Calculated results with some random noise added

Q: What does approximate HSE06 give for La on Hf's site next to a vacancy of O in HfO2 (Pca21)?
A: The energy released by the reaction La_Hf(-1) + v_O(0) → La_Hf–v_O(-1) is 0.42 eV.

Task: estimate the approximate HSE06 result for Mg at a site normally held by Si immediately neighbouring one Ti atom in place of a host Si atom in 4H-SiC.
Answer: binding energy for Mg_Si(+1) + Ti_Si(0) → Mg_Si–Ti_Si(+1) 0.33 eV

Q: What does approximate HSE06 give for a nearest-neighbor pair of Fe on the Ga site and substitutional As on the N sublattice in alpha-GaN?
A: The equilibrium binding energy at mid-gap is 0.58 eV.

Q: What does approximate HSE06 give for F at a site normally held by O adjacent to N occupying one O site in baddeleyite (ZrO2)?
A: The binding energy (Fermi level at the conduction band's bottom) is 0.36 eV.

Task: estimate the approximate HSE06 result for a complex of a N_O substitution and substitutional N on the O sublattice in alpha-Al2O3 (remark: the host may rearrange around N_O–N_O(+3)).
Answer: binding energy (positive if they attract) (N_O(+1) + N_O(+2) → N_O–N_O(+3)) 2.61 eV